Machine-learning estimates, not calculations

## h-boron nitride, Co-F pair (Coᵢ–F_N)
ML-predicted HSE06 results
binding energy of the complex ((F_N-Coᵢ)[0] formed from F_N[0] + Coᵢ[0], energy cost of separating the pair): 2.78 eV

## β-Si3N4 (P63/m), Sr on Si's site next to a vacancy of Si
estimated HSE06 results
binding energy of the complex ((Sr_Si-Vac_Si)[2+] formed from Sr_Si[2+] + Vac_Si[0], energy cost of separating the pair): 3.8 eV

## diamond cubic Si (Fd-3m), Te on Si's site next to interstitial Cu
ML-estimated HSE06 results
binding energy of the complex ((Te_Si-Cuᵢ)[2+] formed from Te_Si[1+] + Cuᵢ[1+], energy cost of separating the pair): -0.11 eV

## wurtzite ZnO (P63mc), Ba on Zn's site next to N on O's site
surrogate HSE06 results
binding energy of the complex (neutral pair from neutral constituents, energy cost of separating the pair): 0.15 eV

## quartz (silicon dioxide) (P3₂21), N-Zr pair (Nᵢ–Zr_Si)
surrogate HSE06 results
binding energy of the complex (EF = Ev + Eg/2, energy cost of separating the pair): 0.54 eV

## hexagonal lanthanum(III) oxide, Ni-Mg pair (Niᵢ–Mg_La)
surrogate HSE06 results
binding energy of the complex ((Mg_La-Niᵢ)[1+] formed from Mg_La[1-] + Niᵢ[2+], energy cost of separating the pair): 1.06 eV

## indium(III) phosphide, Ta-Hf pair (Ta_In–Hf_In)
estimated HSE06 results
binding energy of the complex (neutral pair from neutral constituents, energy cost of separating the pair): 0.1 eV

## Si2N2O (Cmc21), Ga on Si's site next to a vacancy of Si
ML-estimated HSE06 results
binding energy of the complex (p-type limit, EF = Ev, energy cost of separating the pair): 1.2 eV

## 2H-tungsten(IV) selenide (P6₃/mmc), Ni-Ca pair (Niᵢ–Ca_W)
ML-HSE06 results
binding energy of the complex ((Ca_W-Niᵢ)[1+] formed from Ca_W[0] + Niᵢ[1+], energy cost of separating the pair): 0.69 eV

## gallium(III) arsenide, Be-Al pair (Be_Ga–Al_Ga)
ML-estimated HSE06 results
binding energy of the complex (p-type limit, EF = Ev, energy cost of separating the pair): -0.02 eV

## magnesia, Ga-Be pair (Ga_Mg–Be_Mg)
estimated HSE06 results
binding energy of the complex (EF = Ev + Eg/2, energy cost of separating the pair): 0.21 eV

## cubic diamond (carbon), Cl-Cl pair (Clᵢ–Clᵢ)
ML-predicted HSE06 results
binding energy of the complex ((Clᵢ-Clᵢ)[1+] formed from Clᵢ[0] + Clᵢ[1+], energy cost of separating the pair): 1.85 eV

## zinc-blende GaP (F-43m), Ca on Ga's site next to In on Ga's site
ML-HSE06 results
binding energy of the complex ((Ca_Ga-In_Ga)[1-] formed from Ca_Ga[1-] + In_Ga[0], energy cost of separating the pair): -0.04 eV

## monoclinic zirconium oxide (P2₁/c), Si-P pair (Si_Zr–P_Zr)
surrogate HSE06 results
binding energy of the complex (EF = Ev + Eg/2, energy cost of separating the pair): 0.91 eV

## hafnium orthosilicate (I4₁/amd), P-Ba pair (P_Si–Ba_Hf)
ML-predicted HSE06 results
binding energy of the complex (p-type limit, EF = Ev, energy cost of separating the pair): -0.13 eV

## InGaZnO4 (P2/m), Se on O's site next to Te on O's site, an ordered alloy
estimated HSE06 results
binding energy of the complex ((Se_O-Te_O)[2+] formed from Se_O[0] + Te_O[2+], energy cost of separating the pair): 0.75 eV

## α-SnO (P4/nmm), In on Sn's site next to interstitial Li
ML-predicted HSE06 results
binding energy of the complex (neutral pair from neutral constituents, energy cost of separating the pair): 0.91 eV

## 4H-carborundum, Cr-Si pair (Crᵢ–Si_C)
ML-HSE06 results
binding energy of the complex (EF = Ev + Eg/2, energy cost of separating the pair): 0.71 eV

## germanium, Li-Li pair (Liᵢ–Liᵢ)
ML-predicted HSE06 results
binding energy of the complex (p-type limit, EF = Ev, energy cost of separating the pair): -0.24 eV

## alpha-aluminium oxide, Fe-Be pair (Fe_Al–Be_Al)
ML-HSE06 results
binding energy of the complex ((Be_Al-Fe_Al)[1+] formed from Be_Al[0] + Fe_Al[1+], energy cost of separating the pair): 0.69 eV

## bixbyite indium sesquioxide, Mn-Mg pair (Mn_In–Mg_In)
ML-predicted HSE06 results
binding energy of the complex ((Mg_In-Mn_In)[0] formed from Mg_In[1-] + Mn_In[1+], energy cost of separating the pair): 0.51 eV

## rutile GeO2 (P42/mnm), Be on Ge's site next to interstitial F
ML-estimated HSE06 results
binding energy of the complex (n-type limit, EF = Ec, energy cost of separating the pair): -0.55 eV

## molybdenite (molybdenum(IV) sulfide) (P6₃/mmc), La-Be pair (La_Mo–Be_Mo)
surrogate HSE06 results
binding energy of the complex ((Be_Mo-La_Mo)[0] formed from Be_Mo[0] + La_Mo[0], energy cost of separating the pair): 1.76 eV

## gallium(III) nitride, Co-Br pair (Coᵢ–Br_N)
ML-HSE06 results
binding energy of the complex (EF = Ev + Eg/2, energy cost of separating the pair): -0.98 eV

## β-gallia (C2/m), Ga-Mg pair (Gaᵢ–Mg_Ga)
ML-HSE06 results
binding energy of the complex (neutral pair from neutral constituents, energy cost of separating the pair): 4.17 eV

## anatase titania, Fe-As pair (Feᵢ–As_O)
ML-predicted HSE06 results
binding energy of the complex ((As_O-Feᵢ)[1+] formed from As_O[0] + Feᵢ[1+], energy cost of separating the pair): 0.52 eV

## tetragonal rutile stannic oxide, N-P pair (Nᵢ–P_Sn)
surrogate HSE06 results
binding energy of the complex ((P_Sn-Nᵢ)[1+] formed from P_Sn[1+] + Nᵢ[0], energy cost of separating the pair): 0.93 eV

## CaF2 (Fm-3m), Cl on F's site next to Lu on Ca's site
surrogate HSE06 results
binding energy of the complex (neutral pair from neutral constituents, energy cost of separating the pair): 0.42 eV

## HfZrO4 (Pc), S on O's site next to interstitial Mn, an ordered alloy
estimated HSE06 results
binding energy of the complex (neutral pair from neutral constituents, energy cost of separating the pair): 0.38 eV

## zinc-blende SiGe (F-43m), Sb on Si's site next to W on Si's site, an ordered alloy
ML-predicted HSE06 results
binding energy of the complex (neutral pair from neutral constituents, energy cost of separating the pair): 0.33 eV

## CuAu-I ordered InGaAs2 (P-4m2), Si on In's site next to interstitial K, an ordered alloy
ML-predicted HSE06 results
binding energy of the complex ((Si_In-Kᵢ)[2+] formed from Si_In[1+] + Kᵢ[1+], energy cost of separating the pair): -0.34 eV

## cuprite (dicopper oxide), Li-C pair (Liᵢ–C_O)
estimated HSE06 results
binding energy of the complex ((C_O-Liᵢ)[1+] formed from C_O[0] + Liᵢ[1+], energy cost of separating the pair): 0.33 eV